Please note that all values here are machine-learned estimates of the indicated method's results, not actual calculations or measurements. Some random noise has been added.

If you need the best-site segregation energy for a substitutional Zn atom at the interface of Si(111) with an overlayer of ErBi (remark: an idealized interface), estimated r2SCAN gives -1.42 eV.
Within estimated r2SCAN, the interfacial segregation energy for Te occupying one Si site sitting between the VGe2 film and the Si(001) surface (remark: an idealized interface) comes to -2.2 eV.
Within the estimated r2SCAN approximation, the dopant segregation energy (positive if the dopant prefers the semiconductor interior to every interface site) for a single Na interstitial in the interfacial region of RuZn3/Si(001) (remark: an idealized interface) takes the value -2.4 eV.
Checked the estimated r2SCAN interfacial segregation energy for P on the Si sublattice placed at the ScRh3 (relaxed from COD 2310176)-on-Si(110) interface (remark: an idealized interface) and got -1.0 eV.
Estimated r2SCAN | the B-on-Ge substitution at an interface site in the Na/Ge(111) stack (remark: an idealized interface) | interface segregation energy (referenced to the dopant inside the semiconductor, negative if the best interface site attracts it) | 0.61 eV
The short answer is that the estimated r2SCAN interfacial segregation energy (energy at the preferred interface site, taking the semiconductor interior as zero) for B at an interstitial site at the interface that SiGe(110) forms with Ir2Si (Co2Si type) (remark: an idealized interface) is about -2.24 eV.
